Surrogate-model predictions

According to ML-estimated r²SCAN+rVV10, Zr<sub>5</sub>Al<sub>3</sub>C(10-10) on a hexagonal MoS<sub>2</sub>(0001) substrate (remark: this method failed a lab check: work of separation) has a work of separation per unit area of 1 J/m2. According to ML-estimated r²SCAN+rVV10, Cmcm NiB(111) on Fm-3m Ag(110) has a work of separation per unit area of 2.2 J/m2. According to ML-estimated r²SCAN+rVV10, YSi(111) on a CaO<sub>2</sub>H<sub>2</sub>(0001) substrate (remark: this method failed a lab check: work of separation) has a work of separation per unit area of 0.7 J/m2. At the ML-estimated r²SCAN+rVV10 level, MgBr<sub>2</sub>(0001) on a RbHoS<sub>2</sub>(11-20) substrate shows a work of separation per unit area of 0.2 J/m2. According to ML-estimated r²SCAN+rVV10, Fm-3m Ni(100) on P42/mnm IrO2(110) has a work of separation per unit area of 2.9 J/m2. At the ML-estimated r²SCAN+rVV10 level, Fd-3m PrPt2(110) on P63/mmc Tc(0001) shows a work of separation per unit area of 3.6 J/m2. According to ML-estimated r²SCAN+rVV10, Sn(100) on a CaMg<sub>2</sub>As<sub>2</sub>(10-11) substrate (remark: this method failed a lab check: work of separation) has a work of separation per unit area of 0.6 J/m2. According to ML-estimated r²SCAN+rVV10, rock salt-type LiCl(001) covered by Ni(111) (remark: this method failed a lab check: a work of adhesion's change between two substrates) has an interface separation energy of 0.5 J/m2. According to ML-estimated r²SCAN+rVV10, AlAs(110) on a RbNdSe<sub>2</sub>(10-11) substrate has a work of separation per unit area of 0.4 J/m2. According to ML-estimated r²SCAN+rVV10, YSi(001) on a Nb(110) substrate has a work of separation per unit area of 2.8 J/m2. According to ML-estimated r²SCAN+rVV10, C-terminated ζ-Fe2N-type W<sub>2</sub>C(110) covered by Ca(001) (remark: this method has passed no lab check, and failed one on pairs that react) has an interface separation energy of 2.6 J/m2. According to ML-estimated r²SCAN+rVV10, ilmenite-type MgTiO<sub>3</sub>(0001) covered by Tl(0001) (remark: this method failed a lab check: a work of adhesion's change between two substrates) has an interface separation energy of 0.7 J/m2. According to ML-estimated r²SCAN+rVV10, OsAl<sub>2</sub>(001) on a Bi<sub>2</sub>GeTe<sub>4</sub>(0001) substrate has a work of separation per unit area of 0.9 J/m2. According to ML-estimated r²SCAN+rVV10, VB(010) on a Nb<sub>5</sub>Te<sub>4</sub>(110) substrate has a work of separation per unit area of 2.5 J/m2. At the ML-estimated r²SCAN+rVV10 level, ZrOS(110) on a Cu<sub>2</sub>HgGeS<sub>4</sub>(001) substrate shows a work of separation per unit area of 0.6 J/m2. At the ML-estimated r²SCAN+rVV10 level, Ta<sub>2</sub>B(001) on a TiAl(110) substrate shows a work of separation per unit area of 4.5 J/m2. According to ML-estimated r²SCAN+rVV10, La-terminated X1 oxyorthosilicate-type La<sub>2</sub>SiO<sub>5</sub>(010) covered by Ir(111) (remark: this method failed a lab check: a work of adhesion's change between two substrates) has an interface separation energy of 1.1 J/m2. According to ML-estimated r²SCAN+rVV10, LuPd(100) on a CaMg<sub>2</sub>N<sub>2</sub>(10-11) substrate (remark: this method failed a lab check: work of separation) has a work of separation per unit area of 1.7 J/m2. At the ML-estimated r²SCAN+rVV10 level, Fd-3m LiZn(110) on P63mc InN(11-20) (remark: this method failed a lab check: work of separation) shows a work of separation per unit area of 1.9 J/m2. At the ML-estimated r²SCAN+rVV10 level, rutile-type IrO<sub>2</sub>(100) covered by Mo(110) (remark: this method has passed no lab check, and failed one on pairs that react) shows an interface separation energy of 4.6 J/m2. At the ML-estimated r²SCAN+rVV10 level, NbAs(001) on a Cu<sub>2</sub>GeTe<sub>3</sub>(010) substrate shows a work of separation per unit area of 2.5 J/m2. According to ML-estimated r²SCAN+rVV10, anti-rutile-type Ti<sub>2</sub>N(110) covered by Pt(111) (remark: this method has passed no lab check, and failed one on pairs that react) has an interface separation energy of 4.9 J/m2. At the ML-estimated r²SCAN+rVV10 level, Cd(0001) on PtSi(111) (MnP structure) (remark: this method has passed no lab check, and failed one on pairs that react) shows an interface separation energy of 1.7 J/m2. According to ML-estimated r²SCAN+rVV10, LaS(100) on a NaH(100) substrate (remark: this method failed a lab check: work of separation) has a work of separation per unit area of 0.4 J/m2.